Surrogate-model predictions for real and hypothetical materials.

1. CaK4O8 (space group P-1): ML-r2SCAN+U shifted to the HSE06 gap optical absorption coefficient for vertical transitions at a wavelength of 589 nm 0.0 per μm
2. hexagonal Ti10Ge3As3 (space group P-62m): ML-r²SCAN volume-normalized absorption cross section of a small nanosphere in water (700–1350 nm) 4.89 μm²/μm³